Estimates for ideal, clean interfaces

1. ErAs (100)/MgAl$_{2}$O$_{4}$ (100) interface: surrogate r²SCAN+rVV10 (remark: this method failed a lab check: work of separation) ideal work of separation 1.7 J m-2
2. Na$_{3}$P (0001)/rhombohedral Al$_{2}$O$_{3}$ (0001) interface: surrogate r²SCAN+rVV10 ideal work of separation 2.3 J m-2
3. Pt$_{3}$Sn (111) on Ti-terminated 312 MAX-structured Ti$_{3}$SiC$_{2}$ (0001): surrogate r²SCAN+rVV10 (remark: this method has passed no lab check, and failed one on pairs that react) ideal work of separation 5 J m-2
4. MgAg (111)/CsICl$_{2}$ (01$\bar{1}$2) interface: surrogate r²SCAN+rVV10 (remark: this method failed a lab check: work of separation) ideal work of separation 1.8 J m-2
5. ScB$_{2}$ (10$\bar{1}$1)/BaAg$_{2}$ (112) interface: surrogate r²SCAN+rVV10 ideal work of separation 1.7 J m-2
6. Fm-3m Pt(110) on P41212 SiO2(100): surrogate r²SCAN+rVV10 (remark: this method failed a lab check: work of separation) ideal work of separation 2.4 J m-2
7. Ti$_{6}$Ge$_{5}$ (010)/Ti$_{3}$AlC$_{2}$ (0001) interface: surrogate r²SCAN+rVV10 ideal work of separation 4 J m-2
8. V$_{3}$B$_{4}$ (001)/Sn (101) interface: surrogate r²SCAN+rVV10 ideal work of separation 3.3 J m-2
9. SrNbO$_{3}$ (100)/GaAs (110) interface: surrogate r²SCAN+rVV10 (remark: this method failed a lab check: work of separation) ideal work of separation 1.4 J m-2
10. Sr (111) on CuAl2-structured Ta$_{2}$Si (112): surrogate r²SCAN+rVV10 (remark: this method has passed no lab check, and failed one on pairs that react) ideal work of separation 1.9 J m-2
11. YGe$_{3}$ (010)/β-Co (111) interface: surrogate r²SCAN+rVV10 ideal work of separation 3.6 J m-2
12. Nb$_{5}$Te$_{4}$ (110)/Cr$_{2}$O$_{3}$ (01$\bar{1}$2) interface: surrogate r²SCAN+rVV10 (remark: this method failed a lab check: work of separation) ideal work of separation 1.1 J m-2